Estimates for ideal, clean interfaces

{"compound": "Zr(0001)/NiSi₂(111)", "method": "ML-predicted r2SCAN+rVV10", "remark": "this method has passed no lab check, and failed one on pairs that react", "interfacial work of separation [J m⁻²]": 3.7}
{"compound": "Ce(111)/MoN-terminated MoN(112̄0)", "method": "ML-predicted r2SCAN+rVV10", "remark": "this method has passed no lab check, and failed one on pairs that react", "interfacial work of separation [J m⁻²]": 3.5}